Estimated by a model fitted to DFT

{"formula": "crystalline InGaZnO4, with Ga and Zn ordered in rows", "case": "one Y atom in place of a host Ga atom paired with a single Si atom replacing Ga at nearest-neighbour distance", "xc": "ML-HSE06", "complex binding energy with E_F at the conduction band's bottom [eV]": 0.18}
{"formula": "tetragonal rutile SnO2", "case": "nearest-neighbor pair of In substituting for Sn and I substituting for O", "xc": "ML-estimated HSE06", "binding energy associated with I_O(+3) + In_Sn(+1) → I_O–In_Sn(+4) [eV]": 1.56}